Predictions of a model fitted to DFT for materials that may not exist (not calculations)

compound; symmetry; theory; vibrational free energy (1000 K) [meV/atom]
ScTiTaO₆; P3̄1c, trigonal; ML-r²SCAN; -194
Sr(ClO₃)₂; Fdd2, orthorhombic; ML-r²SCAN; -244
NiPd(CN)₆; Fm3̄m, cubic; ML-r²SCAN; -161
NiTiTe₄; P2/m, monoclinic; ML-r2SCAN+rVV10; -469
LiZn₂ScS₄; P3m1, trigonal; ML-r2SCAN+rVV10; -319
CuAs2; Pa-3; ML-r²SCAN; -413
MnTiS₃; P2/c, monoclinic; ML-r2SCAN+U; -331
KRbAl₂O(AsO₄)₂; Pnma, orthorhombic; ML-r²SCAN; -216
RbCuFeF₆; C2/c, monoclinic; ML-r2SCAN+U; -327
BaF2; P42/mnm; ML-r²SCAN; -405
SrAuTa₃; I4mm, tetragonal; ML-r²SCAN; -478
ZrRh₂; Fd3̄m, cubic; ML-r²SCAN; -421
MgAu₆F₁₂; P1, triclinic; ML-r²SCAN; -375
MnRuO₃; R3̄c, rhombohedral; ML-r2SCAN+U; -212
MgGeBi4Te9; R3; ML-r2SCAN+rVV10; -560
K₂NaHoF₆; I4/m, tetragonal; ML-r²SCAN; -381
Y3LuSb4O16; P212121; ML-r²SCAN; -205
Cs₂Hf₃Nb₃VCl₁₈; R3̄, rhombohedral; ML-r2SCAN+U; -399
BiAg₃S₃; R3̄, rhombohedral; ML-r²SCAN; -511
K₅Pr₄Si₄O₁₆F; I4̄, tetragonal; ML-r²SCAN; -229
CdZn₄Te₄Se; Imm2, orthorhombic; ML-r2SCAN+rVV10; -477
Ba3SrS4; Cmmm; ML-r2SCAN+rVV10; -442
Ra₄HfO₆; R3̄c, rhombohedral; ML-r²SCAN; -375
Ta2B6Te3C2; Amm2; ML-r²SCAN; -173